Rough figures, taken from calculations and perturbed at random

* ZrSiO4, Mo(i) [+2], zircon-type, unpaired electrons: 2: approximate r2SCAN rate-limiting migration barrier (along [0 0 1]) 0.94 eV
* 3C-SiC, Se_Si + V_Si complex carrying total charge +1, unpaired electrons: 1: approximate r2SCAN kinetic barrier to long-range diffusion (in all three dimensions) 6.01 eV